# Predictions of a model fitted to DFT (not simulated directly)

At the ML-r2SCAN level, MgV₈Ga₃Sn₃Mo (space group Immm, #71) shows an interband ε2 (5 eV) of 11.
At the ML-r2SCAN level, BiO2 (space group Pbcn) shows a refractive index of 2.5.
At the ML-r2SCAN level, Zn2Si2SbP3 (space group C2) shows an elastic constant (C44) of 66 GPa.
At the ML-r2SCAN level, Sr₈MgMn₂ (space group C2/m, #12) shows an interband ε2 (3 eV) of 4.1.
At the ML-r2SCAN+rVV10 level, Ba₃Ag₂Zn₂P₄ (space group P-3m1, #164) shows a widest phonon gap of 13 cm-1.
According to ML-r2SCAN, the (100) surface of FeCo5Ga4 (space group P4/mmm) has a tensile surface stress averaged over directions of 2.3 N/m.
According to ML-r2SCAN, V₂Ru₃Pd (space group P4/mmm, #123) has an absorption of a small sphere in water (400 to 700 nm) of 6.6 μm²/μm³.
At the ML-r2SCAN level, Co2In (space group I4/mmm) shows a plasmonic quality −ε1/ε2 at 633 nm of 0.3.
At the ML-r2SCAN level, MnAl3Ga6Ni11Pd2 (space group P63/mmc) shows an interband ε2 (0.75 eV) of 45.
At the ML-r2SCAN level, Ca2In3Pd4Au3 (space group P4/mmm) shows a resistivity times mean free path along best axis of 13 ×10⁻¹⁶ Ω m².
According to ML-r2SCAN shifted to the HSE06 gap, Ba3CaCl4Br4 (space group P4mm) has a birefringence at 589 nm of 0.012.
At the ML-r2SCAN+U level, ScPd₂VO₆ (space group R3, #146) shows a vibrational free energy (1000 K) of -216 meV/atom.
At the ML-r2SCAN level, Ni₃Cu₅ (space group Cmmm, #65) shows a lead of parallel spins over the best other order of 1 meV per magnetic atom.
At the ML-r2SCAN+rVV10 with HSE06 band edges level, Li at the Mg position in CdMg₃Te₄ (space group P-43m, #215) (remark: further charges may be stable) shows a transition level below conduction band (0/-1) of 2.3 eV.
At the ML-r2SCAN level, Rb₃V₅O₁₄ (space group P31m, #157) shows a highest longitudinal phonon frequency at gamma of 1056 cm-1.
According to ML-r2SCAN, Co(IO₃)₂·4H₂O (space group P2₁/c, #14) has a hydrostatic bulk modulus of 32 GPa.
According to ML-r2SCAN, Cs₂CdAg₃Pd₃Au₃ (space group I-4m2, #119) has a hydrostatic bulk modulus of 39 GPa.
At the ML-r2SCAN level, Zn₆GaSn (space group P4/mmm, #123) shows an elastic constant (C66) of 20 GPa.
According to ML-r2SCAN, Bi2Ir4AuSb3 (space group P-4m2) has an absorption of a small sphere in water (700 to 1350 nm) of 5.2 μm²/μm³.
According to ML-r2SCAN shifted to the HSE06 gap, Na₃Ag₃P₂ (space group R-3m, #166) has a refractive index at 589 nm (along c) of 3.6.
According to ML-r2SCAN, Ni₆InSi (space group P4/mmm, #123) has a lead of parallel spins over the best other order of 5 meV per magnetic atom.
At the ML-r2SCAN level, SrAu₂Al (space group Fm-3m, #225) shows an interband ε2 (1.5 eV) of 18.
According to ML-r2SCAN+rVV10 with HSE06 band edges, Fm-3m Au(111) on R-3m KDyS2(10-14) (remark: this method failed a lab check; 4f levels left out) has a hole barrier of 1.8 eV.
At the ML-r2SCAN level, Ca₃Ir₄Sb₄ (space group I-43m, #217) shows a wavelength (dip in reflectance) of 484 nm.